Estimates, from a fitted model

compound | ML-estimated band gap [electronvolts]
Rb₄GeSe₄ is 2.39
SrLiYSe₃ is 2.97
lanthanum sulfide iodide is 3.53
Dy₀.₅Ho₁.₅Si₂O₇ is 6.87
Li₃Nb₂CrO₁₁ is 2.49
Cu₀.₉₄Fe₀.₀₆O is 1.48
CsGd0.04Y0.96CdSe3 is 2.60
Li₂.₇₆Cu₀.₂₄PS₄ is 2.97
Ba1.84Sn0.16Sm2Fe4O11 is 2.03
Ca2GdInSe5 is 2.22
RbYbZnS₃ is 2.59
Cu₂H₁₆K₄O₁₅S is 3.21
LiAl₀.₉₉Fe₀.₀₁O₂ is 6.81
LiFeAs₂O₇ is 2.50
Sr2CaCl2O2 (space group I4/mmm) is 5.74
Bi2PH2Cl (space group P-3m1) is 1.08
SnTl4O3 is 1.39
SbSi₀.₀₄Sn₀.₉₆AsSe is 0.52
Ag₃TaS₄ is 2.61
GaP₀.₉₅As₀.₀₅ is 2.19
Nd3Si2IS7.2O0.8 (space group C2/c) is 2.92
In₂PtS₃.₅Se₀.₅ is 1.46
AsInTe0.37Se1.63 is 1.05
TlBaAsS₄ is 2.35
B₀.₈Al₀.₂N is 6.01
Fe₂OSO₃ is 3.07
Rb2AgSbO4 is 2.65
neodymium orthoantimonate is 3.99
Zn₁.₂Cu₀.₈O is 1.68
Dy₀.₇Lu₁.₃Te₂S₂O₁₃ is 4.65
Na₂Te₂O₇ is 3.43
Lu0.44Ho0.56VO4 (space group I41/amd) is 3.67